ML-DD-RSH-CAM predicts that an In-on-Ca antisite defect (In_Ca) in Ca₃In₂P₄ (C2/c, no. 15) (remark: further charges may be stable) has a transition level above valence band (0/-1) of 0.91 eV. ML-r²SCAN with HSE06 band edges predicts that a substitutional Al impurity (Al_Si) in silicon (P6₃/mmc, no. 194) (remark: further charges may be stable) has a transition level above valence band (0/-1) of 0.03 eV.